Crystal  Symmetry  Theory  Longitudinal wave speed cL [km s⁻¹]
TiBiLa2P4  P2/m  ML-DFT-r2SCAN  4.97
Gd8Ba8RbI3  P-42m  ML-r2SCAN+rVV10  2.54
Cs4Ti4Cr3RhO12  P21/c  ML-r2SCAN+U  4.71
V7NbSeS7  Ama2  ML-DFT-r2SCAN  5.76
Fe3SiSb12Pd6  P4/mnc  ML-DFT-r2SCAN  4.21
Th2MgSiRu3  Imm2  ML-DFT-r2SCAN  4.26
Al3CsSi2F18  P3m1  ML-DFT-r2SCAN  4.51
Cu2RuScAs2  P3m1  ML-DFT-r2SCAN  5.04
Mo2ScO7F  P2/c  ML-DFT-r2SCAN  6.54
Cu9Pd2  P2_1/c  ML-DFT-r2SCAN  4.88
Sn2Co2Fe2HfSc  P-4m2  ML-DFT-r2SCAN  4.87
Al3Ag2La  P6/mmm  ML-DFT-r2SCAN  5.18
Zn3Mg2Sm2Ba3Ge5  P6_3/mmc  ML-DFT-r2SCAN  4.31
HfTh16B3S13  I4122  ML-DFT-r2SCAN  4.39
Rh6Al3Co20  Fm-3m  ML-DFT-r2SCAN  5.85
Pd5Ag3Y2Ba16  I4/mmm  ML-r2SCAN+rVV10  2.46
AuYF8  P2_1/m  ML-r2SCAN+rVV10  3.48
WPd4ZnV8Mn3  C2/m  ML-DFT-r2SCAN  5.15
BaGeAs2O8  C2/m  ML-DFT-r2SCAN  5.19
GaSc2Sb  Cmcm  ML-r2SCAN+rVV10  5.03
AgCu2PdPr4  R-3m  ML-DFT-r2SCAN  3.41
double perovskite YSr2SbO6  -  ML-DFT-r2SCAN  6.61
Mg2PtSnO6  R3  ML-DFT-r2SCAN  6.68
ReMgBa2O6  Fm-3m  ML-DFT-r2SCAN  5.68